Rough figures, taken from calculations and perturbed at random

Within approximate HSE06, a vacant Si site paired with a Li interstitial in α-quartz silica (P3221) (remark: the host may rearrange around v_Si–Li_i(+1); the host may rearrange around v_Si–Li_i(0)) is found to have a transition level above valence band (+1/0) of 2.33 eV.
A P-for-S substitution paired with a Ta-for-Mo substitution in 2H-molybdenum disulfide (P63/mmc) was studied in approximate HSE06, where its transition level above valence band (-1/-2) equals 1.04 eV.
A F-for-O substitution paired with a Sr-for-Zr substitution in monoclinic zirconia was studied in approximate HSE06 (remark: the host may rearrange around F_O–Sr_Zr(+1)), where its transition level above valence band (+1/-1) equals 1.12 eV.
Within approximate HSE06, a C-for-O substitution paired with a Hf-for-Al substitution in alpha-alumina (R-3c) is found to have a binding energy (positive if they attract) (C_O(0) + Hf_Al(+1) → C_O–Hf_Al(+1)) of 0.7 eV.
Within approximate HSE06, an Al-for-Si substitution paired with a C-for-N substitution in sinoite (disilicon dinitride oxide) is found to have a binding energy (positive if they attract) (Al_Si(-1) + C_N(0) → Al_Si–C_N(-1)) of -0.3 eV.
S on N's site next to Zr on Al's site in wurtzite AlN (P63mc) was studied in approximate HSE06, where its transition level above valence band (+1/0) equals 5.11 eV.
Within approximate r2SCAN, Ru(i) diffusion in ordered zinc-blende In0.5Ga0.5As (P-4m2) (+2 charge state) (remark: At the highest saddle the closed shell isn't the lowest electronic state; If the spin changes on the way, to 2 unpaired electrons, the barrier in r2SCAN could be as low as 0.74 eV; If the spin changes on the way, to 2 unpaired electrons, the barrier in HSE06 could be as low as 0.81 eV) is found to have a migration barrier (within the (0 0 1) plane) of 1.03 eV.
A Cu-for-Zn substitution in zinc oxide (ZnO) was studied in approximate HSE06, where its transition level above valence band (+1/0) equals -0.19 eV.